formula & space group & system & method & remark & result \\
\hline
MnBrF & P21/m & - & ML-r2SCAN+U+rVV10 & - & electron effective mass m* 0.47 m₀ \\
bilayer ThNBr & - & - & ML-r2SCAN+rVV10 & this method failed a lab check & work of separation 0.368 J/m² \\
monolayer GaTe on Hf(0001) & - & - & ML-r2SCAN+rVV10 & - & unrelaxed W$_{sep}$ 1.83 J/m² \\
AlSi$_{2}$P & R3m & (11$\bar{2}$0) surface & ML-RPBE & - & RPBE adsorption energy of CH$_{3}$ 0.34 eV \\
Ta$_{4}$Cu$_{3}$Mo$_{10}$W$_{4}$ & Immm & - & ML-r2SCAN meta-GGA & - & E$_{form}$ -0.02 eV per atom \\
amorphous In55Ta29Zn16 oxide & - & - & ML-r2SCAN+rVV10 & a learned potential made the glass & mass per unit volume 7.26 g/cc \\
amorphous Mg$_{0.34}$Se$_{0.2}$S$_{0.46}$ & - & - & ML-r2SCAN+rVV10 & a learned potential made the glass & Young's modulus 38.7 GPa \\
hexagonal Zr (10$\bar{1}$1)/cubic Ca$_{3}$BiN (110) Schottky contact & - & - & ML-r2SCAN+rVV10 with HSE06 band edges & this method failed a lab check & barrier height Φ$_{Bn}$ 0.36 eV \\